Neural-network predictions for materials that may not exist:

## film of ScPO4(100) [I4_1/amd] on SnTe(110) [Fm-3m]
ML-r2SCAN+rVV10 results
remark: this method failed a lab check
interface separation energy: 0.45 J m⁻²

## InxGa1−xP (x = 0.5)/AlxGa1−xAs (x = 0.6875) interface on a (001) GaAs substrate
ML-HSE06 + spin-orbit coupling results
remark: this method failed a lab check
electron barrier from the first layer into the second layer: 0.11 eV

## Fm-3m Au(111) on Fm-3m SrS(100), fit 2
ML-r2SCAN+rVV10 with HSE06 band edges results
remark: this method failed a lab check
n-SBH: 1.63 eV

## CoC4 (space group Pmmm)
ML-DFT (r2SCAN) results
shear modulus: 136 GPa

## P-4m2 InGaAs2(100) [zincblende (110)] on Fm-3m Li2S(110)
ML-r2SCAN+rVV10 results
remark: this method failed a lab check
interface separation energy: 1.00 J m⁻²

## MgSrTe2 (space group R3m)
ML-r2SCAN+rVV10 results
hole eff. mass: 0.74 mₑ

## V2Mg5Sc5 (space group Cmcm)
ML-DFT (r2SCAN) results
bulk modulus B0: 53 GPa

## YInO3/PbTixGe1−xO3 (x = 0.5) interface on a (001) PbTi0.5Ge0.5O3 substrate
an ML model of a dielectric-dependent hybrid + spin-orbit coupling results
remark: this method failed a lab check
electron barrier from the first layer into the second layer: -0.90 eV